Machine-learning estimates, not calculations

Within surrogate r2SCAN+rVV10, Cu2CdSnS4(001) covered by InS(100) is found to have a work of separation of 0.28 J/m². InTe(110) covered by Cr2AlC(0001) was studied in surrogate r2SCAN+rVV10, where its work of separation equals 2.57 J/m². CdZnTe2(001) [zincblende (100)] covered by ZnCl2(010) was studied in surrogate r2SCAN+rVV10, where its work of separation equals 0.67 J/m². I4/mmm Sr2TiO4(001) on P-4m2 Ga2AsP(100) [zincblende (110)] was studied in surrogate r2SCAN+rVV10, where its work of separation equals 0.92 J/m². Within surrogate r2SCAN+rVV10, MgAu(111) covered by Ni3S2(21-31) is found to have a work of separation of 1.44 J/m². Fm-3m ZrC(100) on Im-3m Fe(100) was studied in surrogate r2SCAN+rVV10, where its work of separation equals 2.99 J/m². Within surrogate r2SCAN+rVV10, AgScO2(01-12) covered by YMg(110) (remark: this method failed a lab check: work of separation) is found to have a work of separation of 2.48 J/m². Within surrogate r2SCAN+rVV10, DyH2(111) covered by Pd7Se4(110) is found to have a work of separation of 2.35 J/m². Within surrogate r2SCAN+rVV10, CaGa4O7(100) covered by SnO2(101) is found to have a work of separation of 2.19 J/m². PdCu3(110) covered by LiTl(110) was studied in surrogate r2SCAN+rVV10, where its work of separation equals 2.31 J/m². Within surrogate r2SCAN+rVV10, P63/mmc AuSn(10-10) on P4/mbm V3B2(201) is found to have a work of separation of 2.64 J/m². Within surrogate r2SCAN+rVV10, MgAl2C2(0001) covered by Ta2C(0001) (remark: this method failed a lab check: work of separation) is found to have a work of separation of 2.77 J/m². Ti3Se4(10-10) covered by Pd2Si(10-10) was studied in surrogate r2SCAN+rVV10, where its work of separation equals 1.75 J/m². LaGaO3(110) covered by K2Pt(111) was studied in surrogate r2SCAN+rVV10, where its work of separation equals 1.06 J/m². Ni3B(010) covered by Ru(10-10) was studied in surrogate r2SCAN+rVV10, where its work of separation equals 5.85 J/m². Pnnm CuSe2(101) on I41/amd Mo2N(001) was studied in surrogate r2SCAN+rVV10, where its work of separation equals 2.39 J/m². Within surrogate r2SCAN+rVV10, I4/mmm Pa(110) on C2/m TaAs2(20-1) is found to have a work of separation of 3.48 J/m². cubic GaN(110) covered by Pt2Ge(10-10) was studied in surrogate r2SCAN+rVV10 (remark: this method failed a lab check: work of separation), where its work of separation equals 2.16 J/m². Within surrogate r2SCAN+rVV10, HfRu(110) covered by FePt(100) is found to have a work of separation of 4.53 J/m². P6/mmm NbAu2(10-10) on Pm-3m NbRh3(111) was studied in surrogate r2SCAN+rVV10, where its work of separation equals 5.17 J/m². Within surrogate r2SCAN+rVV10, FeNi3(110) covered by Os(10-11) is found to have a work of separation of 5.31 J/m². Ni5Ge3(110) covered by FeNi3(100) was studied in surrogate r2SCAN+rVV10, where its work of separation equals 3.61 J/m². Within surrogate r2SCAN+rVV10, ZnTe(110) covered by Ag(111) (remark: this method failed a lab check: work of separation) is found to have a work of separation of 0.78 J/m². Au(100) covered by YSe(100) was studied in surrogate r2SCAN+rVV10, where its work of separation equals 2.3 J/m².